Surrogate-model predictions

3C-SiC, Co diffusing interstitially, charge state +2 by surrogate DFT (r2SCAN) => migration barrier 2.49 eV
Si, diffusion of the Cu$_\text{Si}$-V$_\text{Si}$ complex, charge state -2 by ML-predicted hybrid DFT (HSE06) => migration barrier 1.29 eV
monoclinic HfO$_2$, substitutional La on the Hf site paired with a vacancy on the Hf sublattice by ML-hybrid DFT (HSE06) => complex binding energy ((La$_\text{Hf}$–V$_\text{Hf}$)$^{0}$ formed from La$_\text{Hf}^{-}$ + V$_\text{Hf}^{+}$, positive if bound) 1.34 eV